A fitted model's guesses for known or invented materials:

We ran ML-r²SCAN on LaIn3Ge3MoAu3 [Cm] and found that its −Re(ε)/Im(ε) at a wavelength of 633 nm is 0.03.
When AuMoPd4Si2Ti [P21/m] is calculated with ML-r²SCAN, the −Re(ε)/Im(ε) at a wavelength of 633 nm is 0.04.
We ran ML-r²SCAN on CaGe4Sr [Immm] and found that its −Re(ε)/Im(ε) at a wavelength of 633 nm is 0.08.
When AgSc6Y2 [Cmmm] is calculated with ML-r²SCAN, the −Re(ε)/Im(ε) at a wavelength of 633 nm is 0.19.
When CuIn2Ir [Amm2] is calculated with ML-r²SCAN, the −Re(ε)/Im(ε) at a wavelength of 633 nm is 0.26.
When Ba7CuNb3Ni7Pd7Zn7 [P2/m] is calculated with ML-r²SCAN, the −Re(ε)/Im(ε) at a wavelength of 633 nm is 0.09.
When CrMn3Se8 [R-3m] is calculated with ML-r2SCAN+rVV10, the −Re(ε)/Im(ε) at a wavelength of 633 nm is 0.00.
When Al3Nb2Pt [R-3m] is calculated with ML-r²SCAN, the −Re(ε)/Im(ε) at a wavelength of 633 nm is 0.02.
We ran ML-r²SCAN on Ca2Ga3NiPd4 [P-4m2] and found that its −Re(ε)/Im(ε) at a wavelength of 633 nm is 0.74.
We ran ML-r²SCAN on Ni5Y6 [Immm] and found that its −Re(ε)/Im(ε) at a wavelength of 633 nm is 0.17.
We ran ML-r²SCAN on AlNSn2 [P4/mmm] and found that its −Re(ε)/Im(ε) at a wavelength of 633 nm is 0.62.
When InRu4Si3Y2 [Pm] is calculated with ML-r²SCAN, the −Re(ε)/Im(ε) at a wavelength of 633 nm is 0.02.
When PdLi3Al2 [P4/mmm] is calculated with ML-r²SCAN, the −Re(ε)/Im(ε) at a wavelength of 633 nm is 0.64.
We ran ML-r²SCAN on Ag2PZn8 [C2/m] and found that its −Re(ε)/Im(ε) at a wavelength of 633 nm is 0.68.
When Au3Ba4Cu2Ge5Pt6 [P3m1] is calculated with ML-r²SCAN, the −Re(ε)/Im(ε) at a wavelength of 633 nm is 0.23.
When B8MnOs3 [P63/mmc] is calculated with ML-r²SCAN, the −Re(ε)/Im(ε) at a wavelength of 633 nm is 0.02.
We ran ML-r²SCAN on Re2SrZn4 [I4/mmm] and found that its −Re(ε)/Im(ε) at a wavelength of 633 nm is 0.06.
We ran ML-r²SCAN on Y5Si [Cm] and found that its −Re(ε)/Im(ε) at a wavelength of 633 nm is 0.03.
When P2RuY [P4/nmm] is calculated with ML-r2SCAN+rVV10, the −Re(ε)/Im(ε) at a wavelength of 633 nm is 0.07.
When Ir3MgSi4Y2 [P-4m2] is calculated with ML-r²SCAN, the −Re(ε)/Im(ε) at a wavelength of 633 nm is 0.41.
When In5La2Sc [Amm2] is calculated with ML-r²SCAN, the −Re(ε)/Im(ε) at a wavelength of 633 nm is 0.34.
When PtAgAu3 [C2/c] is calculated with ML-r²SCAN, the −Re(ε)/Im(ε) at a wavelength of 633 nm is 0.50.
We ran ML-r2SCAN+rVV10 on BrPdSe [P42/mmc] and found that its −Re(ε)/Im(ε) at a wavelength of 633 nm is 0.40.
When In6LaSr5 [Cmmm] is calculated with ML-r²SCAN, the −Re(ε)/Im(ε) at a wavelength of 633 nm is 0.45.
When AgY2 [Cmcm] is calculated with ML-r²SCAN, the −Re(ε)/Im(ε) at a wavelength of 633 nm is 0.18.
When AlCa3Pd8 [R3m] is calculated with ML-r²SCAN, the −Re(ε)/Im(ε) at a wavelength of 633 nm is 0.35.
When HfRhRuZn2 [I-4m2] is calculated with ML-r²SCAN, the −Re(ε)/Im(ε) at a wavelength of 633 nm is 0.01.
When Fe4MnRh6Zn [P-3m1] is calculated with ML-r²SCAN, the −Re(ε)/Im(ε) at a wavelength of 633 nm is 0.00.
When Sr3Au [Cmcm] is calculated with ML-r²SCAN, the −Re(ε)/Im(ε) at a wavelength of 633 nm is 1.11.
We ran ML-r²SCAN on Cu3In3Pd [Imm2] and found that its −Re(ε)/Im(ε) at a wavelength of 633 nm is 0.77.
We ran ML-r²SCAN on Ba4Ga8Pd [Pmm2] and found that its −Re(ε)/Im(ε) at a wavelength of 633 nm is 0.09.
We ran ML-r²SCAN on Ca3Ga9Pd4TaZn5 [Cm] and found that its −Re(ε)/Im(ε) at a wavelength of 633 nm is 0.27.